# Approximate values from a learned model (not calculations)

Within ML-r2SCAN, quasi-harmonic to first order, NaY4GaS4 in I4/m is found to have a mean linear thermal expansion at 300 K by r2SCAN of 12.3 10⁻⁶/K.
Nb6GaCoRuPt in Pc was studied in ML-r2SCAN, quasi-harmonic to first order, where its mean linear thermal expansion at 300 K by r2SCAN equals 7.1 10⁻⁶/K.
Sc6Ti12AgNO15 in Cm was studied in ML-r2SCAN, quasi-harmonic to first order, where its mean linear thermal expansion at 300 K by r2SCAN equals 7.9 10⁻⁶/K.
Within ML-r2SCAN, quasi-harmonic to first order, Hf2Al4C5 in R-3m is found to have a mean linear thermal expansion at 300 K by r2SCAN of 5.8 10⁻⁶/K.
Within ML-r2SCAN, quasi-harmonic to first order, Pd3Cu2Ag3 in Immm is found to have a mean linear thermal expansion at 300 K by r2SCAN of 15.3 10⁻⁶/K.
ThIrCu2 in P63/mcm was studied in ML-r2SCAN, quasi-harmonic to first order, where its mean linear thermal expansion at 300 K by r2SCAN equals 11.2 10⁻⁶/K.
Ca6GeO8 in Fm-3m was studied in ML-r2SCAN, quasi-harmonic to first order, where its mean linear thermal expansion at 300 K by r2SCAN equals 10.7 10⁻⁶/K.
Within ML-r2SCAN, quasi-harmonic to first order, RbWO(P2O7) in P21/c is found to have a mean linear thermal expansion at 300 K by r2SCAN of 15.0 10⁻⁶/K.
Hf14Cd7Cu2Ge9Te10 in P63mc was studied in ML-r2SCAN+rVV10, quasi-harmonic to first order, where its mean linear thermal expansion at 300 K by r2SCAN equals 9.7 10⁻⁶/K.
Cu2Co3O5 in C2 was studied in ML-DFT-r2SCAN, where its mean linear thermal expansion at 300 K equals 6.8 ppm/K.
Within ML-r2SCAN+rVV10, titanium disulfide in R3m is found to have a mean linear thermal expansion at 300 K of 14.6 ppm/K.
Cu3Ag in P4/nmm was studied in ML-r2SCAN, quasi-harmonic to first order, where its mean linear thermal expansion at 300 K by r2SCAN equals 17.5 10⁻⁶/K.
GaAl3P4 in P-43m was studied in ML-DFT-r2SCAN, where its mean linear thermal expansion at 300 K equals 3.9 ppm/K.
Within ML-r2SCAN, quasi-harmonic to first order, FeCoZn in P3m1 is found to have a mean linear thermal expansion at 300 K by r2SCAN of 13.7 10⁻⁶/K.
Within ML-DFT-r2SCAN, TaMn2AlMoPdW in Pmmm is found to have a mean linear thermal expansion at 300 K of 7.7 ppm/K.
Zn3Cd2Ga2Si3Sb12 in P1 was studied in ML-DFT-r2SCAN, where its mean linear thermal expansion at 300 K equals 7.4 ppm/K.
Within ML-r2SCAN, quasi-harmonic to first order, Na2ZrTi6PtO17 in P222 is found to have a mean linear thermal expansion at 300 K by r2SCAN of 6.8 10⁻⁶/K.
Within ML-DFT-r2SCAN, Y3CoSi2 in Pnma is found to have a mean linear thermal expansion at 300 K of 10.3 ppm/K.
Within ML-r2SCAN, quasi-harmonic to first order, V3Sn3Al2 in Ia-3d is found to have a mean linear thermal expansion at 300 K by r2SCAN of 13.0 10⁻⁶/K.
Sr2SiSe4 in P21/c was studied in ML-DFT-r2SCAN, where its mean linear thermal expansion at 300 K equals 17.9 ppm/K.
Within ML-r2SCAN, quasi-harmonic to first order, Sc2ZrN3 in Immm is found to have a mean linear thermal expansion at 300 K by r2SCAN of 6.9 10⁻⁶/K.
Within ML-r2SCAN, quasi-harmonic to first order, CrInO3 in P21/c is found to have a mean linear thermal expansion at 300 K by r2SCAN of 7.2 10⁻⁶/K.
Within ML-r2SCAN, quasi-harmonic to first order, BaCa2Si3O9 in I41/a is found to have a mean linear thermal expansion at 300 K by r2SCAN of 9.6 10⁻⁶/K.
GdYIn2O6 in P31c was studied in ML-DFT-r2SCAN, where its mean linear thermal expansion at 300 K equals 6.5 ppm/K.